Task: estimate the ML-r2SCAN with hybrid band edges result for amorphous Hf0.6P0.4O2.2 on monolayer MoSe2 (remark: a learned potential made the glass; this method failed a lab check).
Answer: CBO (insulator relative to the semiconductor) 2.1 eV

Task: estimate the ML-r2SCAN result for AlMn2NiSc12 (P-1, no. 2).
Answer: ρ(300 K) 199 μΩ·cm

Q: What does ML-r2SCAN+rVV10 give for amorphous Ti33Zn34Mo33 oxide (remark: a learned potential made the glass)?
A: The mass density ρm is 5.0 g/cm^3.

Task: estimate the ML-r2SCAN+rVV10 with HSE06 band edges result for Pt(111) on top of Li2O(111).
Answer: Ec − EF at the interface 5.5 eV